Machine-learning estimates, not calculations

| Compound | Space group | System | Theory | Result |
|---|---|---|---|---|
| 4H-SiC | P63mc | F on C's site next to Ga on C's site | ML-HSE06 | pairing energy (neutral pair from neutral constituents, positive if bound) 3.31 eV |
| sapphire (aluminum oxide) | - | Fe_Al-Mg_Al | ML-predicted HSE06 | pairing energy (Fe_Al⁺¹ + Mg_Al⁻¹ ⇌ (Fe_Al-Mg_Al)⁰, positive if bound) 0.68 eV |
| α-gallium nitride | - | Lu_Ga-Hᵢ | ML-HSE06 | pairing energy (Fermi energy at the valence band edge, positive if bound) 0.52 eV |
| ferroelectric orthorhombic hafnia | - | Lu_Hf-Fᵢ | surrogate HSE06 | pairing energy (Lu_Hf⁻¹ + Fᵢ⁻¹ ⇌ (Lu_Hf-Fᵢ)⁻², positive if bound) 0.17 eV |
| monoclinic gallium(III) oxide | - | P_Ga-Niᵢ | ML-predicted HSE06 | pairing energy (P_Ga⁺² + Niᵢ⁺¹ ⇌ (P_Ga-Niᵢ)⁺³, positive if bound) -0.73 eV |
| silicon-I | - | Ag_Si-Ga_Si | surrogate HSE06 | pairing energy (Ag_Si⁺¹ + Ga_Si⁻¹ + h⁺ ⇌ (Ag_Si-Ga_Si)⁺¹, positive if bound) 1.28 eV |
| wurtzite ZnO | P63mc | Mo on Zn's site next to Na on Zn's site | estimated HSE06 | pairing energy (Mo_Zn⁺¹ + Na_Zn⁻¹ ⇌ (Mo_Zn-Na_Zn)⁰, positive if bound) 0.55 eV |
| wurtzite aluminum nitride | P6₃mc, hexagonal | Fe_Al-S_N | ML-estimated HSE06 | pairing energy (neutral pair from neutral constituents, positive if bound) 3.1 eV |